Surrogate-model predictions

Compound & Space group & Case & Method & Remark & Result \\
\hline
zincite (ZnO) & - & C_Zn-Si_O complex & estimated HSE06 & - & complex binding energy, C_Zn(0) + Si_O(0) → C_Zn–Si_O(0) 2.44 eV \\
Si2N2O & Cmc21 & Cd_Si substitutional defect and Ca on the Si sublattice on neighbouring sites & ML-HSE06 & - & pair binding energy for a Fermi level at the conduction band's bottom -1.93 eV \\
α-quartz SiO2 & - & Zr-on-Si substitution adjacent to substitutional Re on the Si site & ML-estimated HSE06 & shallow levels aren't counted & location of ε(+3/+2) above the valence band edge 0.81 eV \\
germanium & - & nearest-neighbor pair of a Fe_i interstitial and Sb at a Ge site & estimated HSE06 & - & binding energy (positive if they attract) (Fermi level at mid-gap) -0.08 eV \\
m-ZrO2 & - & nearest-neighbour pair of the In-on-Zr substitution and the N interstitial & estimated HSE06 & - & reaction energy gain for In_Zr(-1) + N_i(+1) → In_Zr–N_i(0) 0.54 eV \\
rock-salt MgO & - & complex of La in place of one Mg atom and O on the Mg site & ML-predicted HSE06 & shallow levels aren't counted & transition level above valence band (+3/+2) 1.53 eV \\
ceria (CeO$_2$) & - & pair made of silicon replacing cerium and interstitial vanadium & surrogate HSE06 & - & association energy (E$_F$ = E$_v$ + E$_g$/2, positive if bound) 1.4 eV \\
wurtzite AlN & P63mc & Mn substituting for Al directly beside Sn at a site normally held by Al & ML-estimated HSE06 & - & binding energy of the complex formed via Mn_Al(+2) + Sn_Al(+1) → Mn_Al–Sn_Al(+3) -1.05 eV \\
rhombohedral LaAlO3 & - & +4 state of diffusing Mo interstitials & surrogate r2SCAN & - & migration barrier 2.25 eV \\
fluorite CaF2 & - & Sn on the Ca site paired with a Ca vacancy in charge state 0 & ML-estimated r2SCAN & - & migration energy 2.43 eV \\
cubic Sc2O3 & Ia-3 & Ag on Sc's site next to Ti on Sc's site & ML-predicted HSE06 & - & binding energy (positive if they attract) (Ag_Sc(+1) + Ti_Sc(+1) → Ag_Sc–Ti_Sc(+2)) 0.03 eV \\
silicon & - & Pt on Si's site next to interstitial Cu & ML-estimated HSE06 & - & charge-conserving binding energy for Pt_Si(-1) + Cu_i(+1) → Pt_Si–Cu_i(0) 0.85 eV \\
3C-silicon carbide & #216 & interstitial vanadium diffusion, singly positive & estimated r²SCAN & - & migration barrier 2.76 eV \\
YOF & R-3m & Cd_Y–V_Y pair, q = -3, rhombohedral & estimated HSE06 & - & migration barrier 2.77 eV \\
bulk 2H-WSe2 & - & Si on W's site next to Zn on W's site & surrogate HSE06 & - & neutral binding energy 0.53 eV \\
Ga2O3 & C2/m & Sr substituting Ga and migrating via a Ga vacancy with charge -4, β-phase & estimated r2SCAN & - & migration barrier 2.37 eV \\
β-Si3N4 & - & Se_N-Zr_Si complex & ML-predicted HSE06 & shallow levels aren't counted & transition level for -1/-2 relative to the VBM 5.34 eV \\
bixbyite In2O3 & - & one F atom in place of a host O atom and a single N interstitial side by side & surrogate HSE06 & shallow levels aren't counted & transition level above valence band (+2/0) 1.53 eV \\
monoclinic HfO2 & - & interstitial H directly beside interstitial Li & estimated HSE06 & - & energy lowering upon pairing, H_i(-1) + Li_i(-1) → H_i–Li_i(-2) 0.06 eV \\
TiO2 & I41/amd & interstitial Pd diffusion, anatase, charge 0 & surrogate r2SCAN & - & rate-limiting migration barrier 0.84 eV \\
sapphire (Al2O3) & - & Fe_Al-Ti_Al complex & estimated HSE06 & - & energy released by the reaction Fe_Al(-2) + Ti_Al(-1) → Fe_Al–Ti_Al(-3) -0.43 eV \\
2H-MoS2 & P63/mmc & Ag_Mo-Al_Mo pair & ML-predicted HSE06 & - & binding energy (positive if they attract) (Ag_Mo(0) + Al_Mo(-1) → Ag_Mo–Al_Mo(-1)) 0.66 eV \\
tetragonal SnO & - & complex of a potassium atom occupying a tin site and niobium on the tin site & ML-estimated HSE06 & - & complex binding energy for total charge 0 0.29 eV \\
wurtzite GaN & - & Ge on Ga's site next to interstitial Cr & ML-estimated HSE06 & shallow levels aren't counted & +2/+1 level, VBM-referenced 2.13 eV \\